Estimates, from a fitted model

# ML-estimated effective electron mass [m₀]
BaCa<sub>2</sub>As<sub>2</sub> is 0.57
RbSe is 0.56
Cs9Zn3CuBr2Cl15 is 17
AgHo5S8 is 0.76
GaSb<sub>0.53</sub>As<sub>0.47</sub> is 0.044
SnHBr is 0.44
Ca<sub>3</sub>Eu<sub>9</sub>In<sub>5</sub>P<sub>13</sub> is 0.32
PtBr<sub>2</sub> (Pnnm, No. 58) is 1.0
LiSe is 0.44
Cd1.035Hg0.115Fe1.7Sn0.15O4 is 7.3
NaCd0.97Zr1.03O4 is 0.49
CuTi2Se6 is 0.8
Ca2.17Y1.83Bi3 is 0.50
BiSeCl is 0.38
AlP<sub>0.31</sub>Sb<sub>0.69</sub> is 0.40
Na2CeSi7N11 is 10